Values estimated by a neural network for known or invented materials

Compound & Theory & Remark & Conduction band lineup (AlAs measured from Al0.75Ga0.25As0.5625Sb0.4375) [eV] \\
\hline
Al0.75Ga0.25As0.5625Sb0.4375/AlAs on InP(001) & ML-HSE06 with spin–orbit coupling & this method failed a lab check & -0.37 \\